Estimates, from a fitted model

For each compound: ML-estimated bandgap [eV]; ML-estimated melting point [K]; ML-estimated Debye temperature θ_D [K]
Ga<sub>2</sub>Li<sub>2</sub>SiSe<sub>6</sub> (Cc) | 3.09 1100 246
NaGdGeSe4 | 2.25 1100 189
Ag$_{2}$BeSiS$_{4}$ | 3.54 1200 298
Al<sub>4</sub>HgAs<sub>4</sub>S | 1.92 1500 304
In<sub>2</sub>MgTe<sub>4</sub> | 1.56 1100 167
Cl8Ge2Pb | 3.93 450 157
NiVNd<sub>2</sub>O<sub>6</sub> | 0.70 2000 427
AgCu<sub>2</sub>K<sub>4</sub>Cl<sub>9</sub> | 1.75 680 191
Rb<sub>2</sub>GeSb<sub>4</sub>O<sub>9</sub> | 3.30 980 246
GdCsSe<sub>2</sub> | 3.07 1700 195
TmB66 | 0.88 2300 1178
SnCd<sub>3</sub>Sr<sub>6</sub>Se<sub>3</sub>O<sub>20</sub> | 3.88 1600 369
K<sub>2.8</sub>Ga<sub>3</sub>Tl<sub>0.2</sub>Sn<sub>7</sub>S<sub>20</sub> | 2.58 1000 219
CdCaBaAs<sub>2</sub> | 1.19 1500 249
HoFe0.81Ga0.19O3 | 2.22 1900 470
PZn<sub>0.9</sub>Cd<sub>0.1</sub>Se<sub>3</sub> | 2.37 970 197
AgYb<sub>3</sub>GeSe<sub>7</sub> | 1.45 1400 204
Nb<sub>2</sub>Sr<sub>6</sub>O<sub>11</sub> | 4.00 2400 411
Pb<sub>3</sub>Hg<sub>4</sub>Ag<sub>2</sub>Rb<sub>6</sub>S<sub>14</sub> | 1.88 900 152
BiSI<sub>0.43</sub>Cl<sub>0.57</sub> (Pnma) | 1.69 810 152
NaPrHgSe3 | 2.15 1200 175
Cd0.19Zn0.81Se | 2.38 1600 250
LaMn0.2Zn0.8O3 | 1.89 1700 400
BaB2Te4 | 1.71 1000 160